Estimates for ideal, clean interfaces

With ML-predicted r2SCAN+rVV10, we obtain for a Ni (001) coating on KTaO3 (110) (cubic perovskite structure) (remark: this method failed a lab check: a work of adhesion's change between two substrates) a work of separation of 1.31 J/m².
With ML-predicted r2SCAN+rVV10, we obtain for a Pd (001) coating on Li2CO3 (001) (zabuyelite structure) (remark: this method failed a lab check: a work of adhesion's change between two substrates) a work of separation of 0.55 J/m².
With ML-predicted r2SCAN+rVV10, we obtain for Ti2AlC (0001) on CdTe (110) (remark: this method failed a lab check: work of separation) a work of separation of 2.26 J/m².
With ML-predicted r2SCAN+rVV10, we obtain for AlB2-type YSi2 (10-11) on NdSe (100) a work of separation of 1.18 J/m².
Calculations on PrCd (111) on MgAg (100) with ML-predicted r2SCAN+rVV10 yield a work of separation of 1.95 J/m².
Calculations on BaSi2O5 (100) on SnTe (111) with ML-predicted r2SCAN+rVV10 yield a work of separation of 0.66 J/m².
With ML-predicted r2SCAN+rVV10, we obtain for CuAl2 (101) on RbAu (110) (remark: this method failed a lab check: work of separation) a work of separation of 1.33 J/m².
Calculations on P63mc Ru7B3(11-20) on Fm-3m Cu(111) with ML-predicted r2SCAN+rVV10 yield a work of separation of 3.8 J/m².
With ML-predicted r2SCAN+rVV10, we obtain for Fe3O4 (111) on CaTi2O4 (010) a work of separation of 2 J/m².
With ML-predicted r2SCAN+rVV10, we obtain for TiH2 (101) on CuScO2 (11-22) (remark: this method failed a lab check: work of separation) a work of separation of 1.69 J/m².
With ML-predicted r2SCAN+rVV10, we obtain for WN (0001) on LaH2 (111) a work of separation of 4.35 J/m².
Calculations on NaBr (100) on PbTe (100) with ML-predicted r2SCAN+rVV10 yield a work of separation of 0.24 J/m².